Machine-learning estimates, not calculations

Formula  Theory  Remark  Result
film of tetragonal CoPt (100) on tetragonal Cu$_{2}$CdGeTe$_{4}$ (001)  ML-r2SCAN+rVV10  this method failed a lab check: work of separation  ideal work of separation (W$_{sep}$) 2.23 J/m2
film of orthorhombic Pd$_{7}$Se$_{4}$ (010) on orthorhombic W$_{2}$C (010)  ML-r2SCAN+rVV10  -  ideal work of separation (W$_{sep}$) 3.65 J/m2
Fm-3m Pt(100) on Fm-3m Ac(110)  ML-r2SCAN+rVV10  -  ideal work of separation (W$_{sep}$) 4.11 J/m2
film of hexagonal BeO (10$\bar{1}$0) on orthorhombic MgGeN$_{2}$ (120)  ML-r2SCAN+rVV10  -  ideal work of separation (W$_{sep}$) 1.34 J/m2
film of trigonal HfS$_{2}$ (0001) on rhombohedral Ca$_{2}$Pt$_{3}$O$_{8}$ (0001)  ML-r2SCAN+rVV10  -  ideal work of separation (W$_{sep}$) 0.57 J/m2
Pd(001) on Sr-ended SrMoO3(001) (cubic perovskite structure)  ML-r2SCAN+rVV10  this method has passed no lab check, and failed one on pairs that react  separation work 1.72 J/m2
film of hexagonal Zr (0001) on cubic Ca (111)  ML-r2SCAN+rVV10  -  ideal work of separation (W$_{sep}$) 1.91 J/m2
film of cubic NdB$_{6}$ (111) on hexagonal MoP (0001)  ML-r2SCAN+rVV10  -  ideal work of separation (W$_{sep}$) 3.61 J/m2
film of cubic YRh$_{2}$ (110) on tetragonal AgInSe$_{2}$ (110)  ML-r2SCAN+rVV10  this method failed a lab check: work of separation  ideal work of separation (W$_{sep}$) 2.15 J/m2
film of tetragonal Pt$_{2}$Si (100) on tetragonal AuBr (001)  ML-r2SCAN+rVV10  this method failed a lab check: work of separation  ideal work of separation (W$_{sep}$) 0.52 J/m2
Ia-3 Y2O3(110) on P42/mnm NiF2(100)  ML-r2SCAN+rVV10  -  ideal work of separation (W$_{sep}$) 0.9 J/m2
film of cubic CoGa (110) on trigonal CaMg$_{2}$N$_{2}$ (10$\bar{1}$1)  ML-r2SCAN+rVV10  this method failed a lab check: work of separation  ideal work of separation (W$_{sep}$) 1.02 J/m2